Machine-learning estimates, not calculations

- monoclinic HfO2 (space group P21/c), Te on O's site next to a vacancy of O: ML-HSE binding energy of the complex ((Te_O–V_O)^2+ formed from Te_O^0 + V_O^2+, energy released on pairing) 1.82 eV
- 4H-SiC, (Ge_Si–Sn_C) defect complex: ML-estimated HSE binding energy of the complex ((Ge_Si–Sn_C)^1+ formed from Ge_Si^0 + Sn_C^1+, energy released on pairing) -0.07 eV
- α-quartz GeO2 (space group P3121), Ge on O's site next to Ta on Ge's site: ML-predicted HSE (remark: shallow levels aren't counted) transition level ε(2+/1+) measured from the VBM 1.92 eV
- wurtzite GaN (space group P63mc, hexagonal), (Sc_Ga–Te_N) defect complex: estimated HSE binding energy of the complex ((Sc_Ga–Te_N)^2+ formed from Sc_Ga^0 + Te_N^2+, energy released on pairing) 0.23 eV
- corundum (Al2O3), (Sn_Al–Be_i) defect complex: ML-HSE binding energy of the complex (n-type limit, EF = Ec, energy released on pairing) 1.06 eV
- monoclinic ZrO2, (V_O–C_i) defect complex: surrogate HSE (remark: shallow levels aren't counted) transition level ε(1-/2-) measured down from the CBM 0.35 eV
- ordered Hf0.5Zr0.5O2 (space group Pc, monoclinic), (N_O–P_O) defect complex, compositionally ordered alloy: ML-predicted HSE binding energy of the complex (neutral pair from neutral constituents, energy released on pairing) 2.19 eV
- diamond cubic Si, (Cu_i–F_i) defect complex: ML-estimated HSE (remark: shallow levels aren't counted) transition level ε(2+/0) measured from the VBM 0.27 eV